Within an ML model of a dielectric-dependent hybrid with spin–orbit coupling, β-Al1.5In0.25Ga0.25O3/β-Al0.25In0.5Ga1.25O3 on β-Al0.25Ga1.75O3(010) (remark: this method failed a lab check) is found to have a hole barrier from the first layer into the second of -0.4 eV. Within an ML model of a dielectric-dependent hybrid with spin–orbit coupling, the La0.5Bi0.5Al0.75Sc0.25O3/CaZrO3 heterojunction, coherently strained to (001)-oriented K0.5Ag0.5NbO3 (remark: this method failed a lab check) is found to have a hole barrier from the first layer into the second of 0.7 eV. the β-Al0.25In0.25Ga1.5O3/β-Al0.5Ga1.5O3 heterojunction, coherently strained to (−201)-oriented β-Al0.25Ga1.75O3 was studied in an ML model of a dielectric-dependent hybrid with spin–orbit coupling (remark: this method failed a lab check), where its hole barrier from the first layer into the second equals 0.2 eV. Within an ML model of a dielectric-dependent hybrid with spin–orbit coupling, the β-Al0.5Ga1.5O3/β-Al1.5In0.5O3 heterojunction, coherently strained to (001)-oriented β-Al1.25Ga0.75O3 (remark: this method failed a lab check) is found to have a hole barrier from the first layer into the second of 0.2 eV.